# Values estimated by a neural network for materials that may not exist

With ML-r2SCAN meta-GGA, we obtain for Mn5O (space group C2/m, no. 12) a modulus of rigidity (G) of 60 GPa.
With ML-r2SCAN+rVV10, we obtain for SrCa5Se6 (space group C2/m, no. 12) a modulus of rigidity (G) of 36.0 GPa.